Calculated results with some random noise added

Q: What does approximate DFT-HSE06 give for a defect pair of a zirconium-on-aluminum substitution and a zirconium-on-aluminum substitution in corundum (Al₂O₃)?
A: The binding energy (positive if they attract) (between neutral defects) is 1.62 eV.

Q: What does approximate DFT-HSE06 give for a defect pair of a carbon-on-gallium substitution and an aluminum-on-gallium substitution in GaN?
A: The binding energy (positive if they attract) (Fermi level at mid-gap) is -0.21 eV.

Q: What does approximate DFT-HSE06 give for a defect pair of an yttrium-on-hafnium substitution and a silicon-on-hafnium substitution in orthorhombic HfO₂ [Pca2₁, no. 29]?
A: The transition level above valence band (0/-1) is 1.46 eV.